Within ML-r²SCAN, Ti4Si5 (I4/m) is found to have a lightness (L*) of 76. Within ML-r²SCAN, Ba4Sr2Pm3Zn12Ge9 (P2/m) is found to have a lightness (L*) of 75. Within ML-r2SCAN+rVV10, La6Sn2PH (Fm-3m) is found to have a lightness (L*) of 73. BaY4Al5 (P4/mmm) was studied in ML-r²SCAN, where its lightness (L*) equals 82. Sn4CuF3 (P4/mmm) was studied in ML-r²SCAN, where its lightness (L*) equals 82. Ba2AuS (P4_2/nbc) was studied in ML-r2SCAN+rVV10, where its lightness (L*) equals 43. Within ML-r²SCAN, Nb2Bi3Ni3 (I4/mcm) is found to have a lightness (L*) of 79. PtYTe3 (R-3m) was studied in ML-r2SCAN+rVV10, where its lightness (L*) equals 69. Ta3MoC2As2 (P3m1) was studied in ML-r²SCAN, where its lightness (L*) equals 78. Within ML-r²SCAN, Pt2HfSn (Cmcm) is found to have a lightness (L*) of 77. MgMn4Zn24Ga3 (Fmm2) was studied in ML-r²SCAN, where its lightness (L*) equals 86. Ce3CBi (Pm-3m) was studied in ML-r²SCAN, where its lightness (L*) equals 68. Within ML-r²SCAN, MnFeNi4Ir2 (Pca2_1) is found to have a lightness (L*) of 84. Within ML-r²SCAN, Zr3Zn (Pm-3m) is found to have a lightness (L*) of 82. TiNbCo2Si4 (P4mm) was studied in ML-r²SCAN, where its lightness (L*) equals 76. Y4GaCu2Ni3 (I-4m2) was studied in ML-r2SCAN+rVV10, where its lightness (L*) equals 80.